Estimates from a network trained on simulations (not first-principles results)

## rhombohedral NdAlO3(10-11)/tetragonal Ca4As2O(001) junction
ML-r²SCAN+rVV10 results
remark: this method failed a lab check
work of separation: 1.2 J/m2

## orthorhombic TiGe2(111)/rhombohedral B(10-11) junction, coincidence cell 2
ML-r²SCAN+rVV10 results
remark: this method failed a lab check
work of separation: 2.7 J/m2

## cubic Si(110)/rock-salt NaI(110) junction
ML-r²SCAN+rVV10 results
remark: this method failed a lab check
work of separation: 0.5 J/m2

## chalcopyrite CuAlTe2(110)/orthorhombic Pb3O4(100) junction
ML-r²SCAN+rVV10 results
remark: this method failed a lab check
work of separation: 1.0 J/m2